Approximate values from a learned model for materials that may not exist (not simulated directly).

[ML-r²SCAN] hexagonal In2CuTi6 (space group P-62m): plasma frequency = 2.0 eV
[ML-r²SCAN with HSE06 band edges] tetragonal SnCaSr (space group P4/nmm), Al substitutional on Sr (remark: further charges may be stable): transition level above valence band (0/-1) = 0.6 eV
[ML-r²SCAN] CaPtO3 (space group Pnma), Ca and Pt on each other's sites, charge: 0: energy to exchange two nearby atoms = 2.8 eV
[ML-r²SCAN+rVV10] orthorhombic Cd5Mg10Se9S6 (space group Pbam): mean electron mass = 0.23 electron masses
[ML-r²SCAN] hexagonal Zn (zinc) (space group P6_3/mmc), Nb at infinite dilution: heat of solution from its element = 0.4 eV
[ML-r²SCAN with HSE06 band edges] FeAs4 (space group C2221), Mo on As's site (remark: further charges may be stable): transition level above valence band (+1/0) = 0.7 eV
[an ML model of a dielectric-dependent hybrid + spin-orbit coupling] β-(Al0.125Ga0.875)2O3/β-Ga2O3 grown on β-Al0.5In0.5GaO3(001) (remark: this method failed a lab check): hole barrier from the first layer into the second = 0.0 eV
[ML-r²SCAN] Sc2MgAlSe4 (space group I-42m): estimated band gap = 0.0 eV
[ML-r²SCAN] tetragonal Ba3Ge6Ir2PdRu3 (space group P4/mmm): estimated band gap = 0.0 eV
[ML-r²SCAN+rVV10] trigonal Cu5Sr2F14 (space group P3m1), (01-13)-oriented surface: surface energy = 0.6 J/m²
[ML-r²SCAN+rVV10 with HSE06 band edges] I222 Ag2BaSnS4(010) on Pnma BaCl2(001): valence offset (film less substrate) = 2.7 eV
[ML-r²SCAN+rVV10] triclinic Bi2Ca2O2Te3 (space group P-1), evaluated at temperature T = 300 K: isotopically pure lattice thermal conductivity = 1.4 W/(m K)